{"formula": "GaAs₁₋ₓSbₓ (x = 0.375)/AlₓGa₁₋ₓAs (x = 0.4375) heterojunction grown on In₀.₆₂₅Al₀.₃₇₅As(001)", "xc": "ML-HSE06+SOC", "remark": "this method failed a lab check", "conduction band lineup (Al₀.₄₃₇₅Ga₀.₅₆₂₅As measured from GaAs₀.₆₂₅Sb₀.₃₇₅) [eV]": 0.29}
{"formula": "InₓGa₁₋ₓAs (x = 0.5)/In₀.₁₈₇₅Al₀.₃₁₂₅Ga₀.₅As heterojunction grown on GaAs(001)", "xc": "ML-HSE06+SOC", "remark": "this method failed a lab check", "conduction band lineup (In₀.₁₈₇₅Al₀.₃₁₂₅Ga₀.₅As measured from In₀.₅Ga₀.₅As) [eV]": 0.50}
{"formula": "Ge₁₋ₓSnₓ (x = 0.125)/Si₀.₂₈₁₂₅Ge₀.₅₉₃₇₅Sn₀.₁₂₅ heterojunction grown on Si(001)", "xc": "ML-HSE06+SOC", "remark": "this method failed a lab check", "conduction band lineup (Si₀.₂₈₁₂₅Ge₀.₅₉₃₇₅Sn₀.₁₂₅ measured from Ge₀.₈₇₅Sn₀.₁₂₅) [eV]": -0.08}
{"formula": "InₓGa₁₋ₓAs (x = 0.5625)/Hg₀.₁₂₅Zn₀.₈₇₅S₀.₁₂₅Se₀.₈₇₅ heterojunction grown on Ge(001)", "xc": "ML-HSE06+SOC", "remark": "this method failed a lab check", "conduction band lineup (Hg₀.₁₂₅Zn₀.₈₇₅S₀.₁₂₅Se₀.₈₇₅ measured from In₀.₅₆₂₅Ga₀.₄₃₇₅As) [eV]": 0.31}